Estimates for ideal, clean interfaces

Q: What does ML-r²SCAN+rVV10 give for Fm-3m LiBr(100) on P4/nmm ThOS(001)?
A: The separation work is 0.81 J m-2.

Q: What does ML-r²SCAN+rVV10 give for a hexagonal zinc oxide (10$\bar{1}$0)/orthorhombic palladium tetrafluoride (010) junction?
A: The separation work is 1.31 J m-2.

Q: What does ML-r²SCAN+rVV10 give for a cubic YPd$_{3}$ (111)/trigonal calcium iodide (0001) junction (remark: this method failed a lab check: work of separation)?
A: The separation work is 0.49 J m-2.

Task: estimate the ML-r²SCAN+rVV10 result for a cubic Pd$_{3}$Sn (100)/tetragonal V$_{8}$N (100) junction.
Answer: separation work 4.75 J m-2

Task: estimate the ML-r²SCAN+rVV10 result for F-43m ErAuSn(110) on P63/mmc WSe2(0001).
Answer: separation work 0.8 J m-2

Task: estimate the ML-r²SCAN+rVV10 result for a tetragonal titanium trialuminide (101)/α-SrBr$_{2}$ (100) junction (remark: this method failed a lab check: work of separation).
Answer: separation work 0.64 J m-2

Task: estimate the ML-r²SCAN+rVV10 result for a hcp lutetium (10$\bar{1}$0)/hexagonal tantalum diboride (10$\bar{1}$1) junction.
Answer: separation work 3.38 J m-2

Q: What does ML-r²SCAN+rVV10 give for a rhombohedral trinickel diselenide (01$\bar{1}$2)/tetragonal magnesium silicon arsenide (101) junction (remark: this method failed a lab check: work of separation)?
A: The separation work is 1.04 J m-2.

Q: What does ML-r²SCAN+rVV10 give for an orthorhombic lanthanum chromite (001)/orthorhombic antimony trisulfide (100) junction?
A: The separation work is 0.57 J m-2.

Q: What does ML-r²SCAN+rVV10 give for a hexagonal Y$_{5}$Ge$_{3}$ (0001)/bcc niobium (111) junction?
A: The separation work is 3.48 J m-2.

Task: estimate the ML-r²SCAN+rVV10 result for a hexagonal magnesium diboride (0001)/hexagonal tungsten carbide (10$\bar{1}$0) junction.
Answer: separation work 4.51 J m-2

Q: What does ML-r²SCAN+rVV10 give for a trigonal Co$_{2}$AlSi$_{2}$ (0001)/MAX-phase Zr$_{2}$InN (0001) junction?
A: The separation work is 4.22 J m-2.

Task: estimate the ML-r²SCAN+rVV10 result for an orthorhombic silver(III) oxide (010)/cubic barium oxide (100) junction.
Answer: separation work 1.37 J m-2

Q: What does ML-r²SCAN+rVV10 give for Im-3m Li(110) on P3121 IrGe4(10-10)?
A: The separation work is 2.16 J m-2.

Task: estimate the ML-r²SCAN+rVV10 result for zirconium (0001)/lanthanum indate (010) (remark: this method failed a lab check: a work of adhesion's change between two substrates).
Answer: ideal work of separation (W$_{sep}$) 4.11 J m-2

Task: estimate the ML-r²SCAN+rVV10 result for a bcc cesium (111)/fluorite-type PtIn$_{2}$ (111) junction.
Answer: separation work 0.8 J m-2

Q: What does ML-r²SCAN+rVV10 give for a tetragonal Ir$_{3}$Si (001)/cubic argon (100) junction (remark: this method failed a lab check: work of separation)?
A: The separation work is 0.25 J m-2.

Task: estimate the ML-r²SCAN+rVV10 result for a bcc lithium (111)/silica (101) [P4$_{1}$2$_{1}$2] junction (remark: this method failed a lab check: work of separation).
Answer: separation work 3.15 J m-2

Q: What does ML-r²SCAN+rVV10 give for a fcc cobalt (111)/1T-PtTe$_{2}$ (0001) junction?
A: The separation work is 1.75 J m-2.

Task: estimate the ML-r²SCAN+rVV10 result for a hexagonal ruthenium (10$\bar{1}$1)/cubic magnesium stannide (111) junction (remark: this method failed a lab check: work of separation).
Answer: separation work 2.41 J m-2

Task: estimate the ML-r²SCAN+rVV10 result for a cubic LaPt$_{2}$ (110)/orthorhombic calcium titanate (100) junction (remark: this method failed a lab check: work of separation).
Answer: separation work 1.79 J m-2

Task: estimate the ML-r²SCAN+rVV10 result for a MAX-phase Zr$_{2}$InN (0001)/CaFe2O4-type strontium indate (100) junction (remark: this method failed a lab check: work of separation).
Answer: separation work 4.32 J m-2

Q: What does ML-r²SCAN+rVV10 give for P-3m1 Ta2C(10-10) on P63/mmc Tb(10-11)?
A: The separation work is 4.32 J m-2.

Task: estimate the ML-r²SCAN+rVV10 result for titanium (0001)/Al-terminated titanium aluminum carbide 312 (0001) (remark: this method has passed no lab check, and failed one on pairs that react).
Answer: ideal work of separation (W$_{sep}$) 3.73 J m-2

Q: What does ML-r²SCAN+rVV10 give for an α-Pa (110)/hexagonal Ta$_{2}$AlC (0001) junction?
A: The separation work is 4.59 J m-2.

Q: What does ML-r²SCAN+rVV10 give for P63/mmc Re(0001) on Im-3m Li(111)?
A: The separation work is 2.5 J m-2.

Task: estimate the ML-r²SCAN+rVV10 result for a D03 LaMg$_{3}$ (111)/fcc copper (100) junction.
Answer: separation work 2.32 J m-2

Task: estimate the ML-r²SCAN+rVV10 result for an α-MoB (001)/tetragonal dihafnium silicide (001) junction.
Answer: separation work 4.63 J m-2

Task: estimate the ML-r²SCAN+rVV10 result for a cubic ruthenium aluminide (110)/hexagonal titanium (10$\bar{1}$0) junction.
Answer: separation work 4.79 J m-2

Task: estimate the ML-r²SCAN+rVV10 result for Pm-3m TaIr3(100) on C2/m CoGe(100).
Answer: separation work 4.32 J m-2

Q: What does ML-r²SCAN+rVV10 give for a hexagonal manganese telluride (10$\bar{1}$0)/tetragonal barium titanate (100) junction?
A: The separation work is 0.49 J m-2.

Q: What does ML-r²SCAN+rVV10 give for Cmcm TaB(010) on Cmcm TiSi2(010)?
A: The separation work is 4.82 J m-2.